According to ML-HSE, Y2SrTe2SeO (No. 148) has a high-frequency dielectric constant ε_∞ of 6.12.

According to ML-r2SCAN+U, lithium aluminum chromium oxide (Li2AlCrO4) (No. 10) (remark: without LO-TO splitting) has a highest phonon wavenumber at q = 0 (without LO–TO splitting) of 688 cm-1.